Compound	Space group	Functional	Birefringence in the long-wavelength limit
Ir(BrO3)(OH)	Pnma	ML-r2SCAN+rVV10 shifted to the HSE06 gap	0.82
Pb<sub>2</sub>PdP<sub>2</sub>O<sub>8</sub>	C2/m, monoclinic	ML-r2SCAN shifted to the HSE06 gap	0.092
Cu<sub>2</sub>YCeO<sub>2</sub>Te<sub>2</sub>	P4mm, tetragonal	ML-r2SCAN shifted to the HSE06 gap	0.048
InAg<sub>2</sub>RbCl<sub>6</sub>	R-3, rhombohedral	ML-r2SCAN+rVV10 shifted to the HSE06 gap	0.0215
CaGa2(P2O7)2	Cmmm	ML-r2SCAN shifted to the HSE06 gap	0.0246
Cd<sub>5</sub>Ti<sub>2</sub>Sr<sub>3</sub>Sb<sub>2</sub>O<sub>17</sub>	Pnnm, orthorhombic	ML-r2SCAN shifted to the HSE06 gap	0.030
ordered RbBr<sub>0.625</sub>Cl<sub>0.375</sub>	R-3m, rhombohedral	ML-r2SCAN+rVV10 shifted to the HSE06 gap	0.0010
FeCa<sub>3</sub>Si<sub>2</sub>O<sub>8</sub>	P2<sub>1</sub>/c, monoclinic	ML-r2SCAN+U shifted to the HSE06 gap	0.0140
MgTiWO6	P42nm	ML-r2SCAN shifted to the HSE06 gap	0.092
U<sub>2</sub>PaLi<sub>3</sub>N<sub>6</sub>	C2/m, monoclinic	ML-r2SCAN shifted to the HSE06 gap	0.28
CsNbOBr4	C2	ML-r2SCAN+rVV10 shifted to the HSE06 gap	0.201
PuCa<sub>2</sub>LiO<sub>6</sub>	P2<sub>1</sub>/c, monoclinic	ML-r2SCAN shifted to the HSE06 gap	0.0265
AgBi2O3F	P21/m	ML-r2SCAN shifted to the HSE06 gap	0.132
BiAsF<sub>10</sub>	P-1, triclinic	ML-r2SCAN+rVV10 shifted to the HSE06 gap	0.047
ordered KBa<sub>0.125</sub>Sr<sub>0.875</sub>VO<sub>4</sub>	P2<sub>1</sub>/m, monoclinic	ML-r2SCAN shifted to the HSE06 gap	0.0203
HgBeSe2	Pnma	ML-r2SCAN+rVV10 shifted to the HSE06 gap	0.29
VSrRbS<sub>4</sub>	P2<sub>1</sub>/m, monoclinic	ML-r2SCAN+rVV10 shifted to the HSE06 gap	0.086
NbSr<sub>3</sub>KO<sub>6</sub>	R-3c, rhombohedral	ML-r2SCAN shifted to the HSE06 gap	0.0200
SbO<sub>2</sub>	P2<sub>1</sub>/m, monoclinic	ML-r2SCAN+rVV10 shifted to the HSE06 gap	0.118
C<sub>8</sub>H<sub>22</sub>I<sub>4</sub>N<sub>2</sub>Pb	P2<sub>1</sub>/c, monoclinic	ML-r2SCAN shifted to the HSE06 gap with spin–orbit coupling	0.077
Ca<sub>3</sub>Ge<sub>2</sub>P<sub>4</sub>	P2<sub>1</sub>/c, monoclinic	ML-r2SCAN shifted to the HSE06 gap	0.146
GaFeFrF<sub>6</sub>	C2/c, monoclinic	ML-r2SCAN+U shifted to the HSE06 gap	0.0065
CaK<sub>2</sub>SiO<sub>4</sub>	Pmn2<sub>1</sub>, orthorhombic	ML-r2SCAN shifted to the HSE06 gap	0.0080
NaGaPo2	I-42d	ML-r2SCAN shifted to the HSE06 gap with spin–orbit coupling	0.134
CrAsSe<sub>3</sub>	Pnma, orthorhombic	ML-r2SCAN+rVV10 shifted to the HSE06 gap	0.29
C<sub>6</sub>H<sub>18</sub>B<sub>10</sub>O<sub>2</sub>	P-1, triclinic	ML-r2SCAN+rVV10 shifted to the HSE06 gap	0.123
CrRb<sub>3</sub>F<sub>6</sub>	R-3c, rhombohedral	ML-r2SCAN+U shifted to the HSE06 gap	0.0037
CoYS<sub>3</sub>	Pnma, orthorhombic	ML-r2SCAN shifted to the HSE06 gap	0.30
Cs3TiBr6	P21/c	ML-r2SCAN+U+rVV10 shifted to the HSE06 gap	0.0080
Ba<sub>3</sub>Er<sub>2</sub>O<sub>6</sub>	C2/m, monoclinic	ML-r2SCAN shifted to the HSE06 gap	0.041
K4ICl3	Cmmm	ML-r2SCAN+rVV10 shifted to the HSE06 gap	0.0020
AgSnF6	P-1	ML-r2SCAN shifted to the HSE06 gap	0.132